# ML estimates for possibly hypothetical materials (not first-principles results)

When monoclinic Zr4Ti2B3N3 (C2/c) is calculated with ML-r2SCAN, the ħω_p is 3.0 eV. When Hf3Pd2In3 (R3m) is calculated with ML-r2SCAN, the ħω_p is 2.7 eV. When cubic SrCa3Ni (Pm-3m) is calculated with ML-r2SCAN, the ħω_p is 3.1 eV. We ran ML-r2SCAN on orthorhombic Mg2NiRuGe2 (Ibam) and found that its ħω_p is 3.5 eV. When trigonal U8VTcTe9Mo14 (P-3m1) is calculated with ML-r2SCAN+rVV10, the ħω_p is 1.7 eV. We ran ML-r2SCAN on tetragonal SrPt4Sn3 (P4/mmm) and found that its ħω_p is 5.1 eV. We ran ML-r2SCAN on tetragonal Pd3NiAg2 (P4/mmm) and found that its ħω_p is 5.7 eV. When monoclinic Ti2Co5Al (C2/m) is calculated with ML-r2SCAN, the ħω_p is 2.6 eV.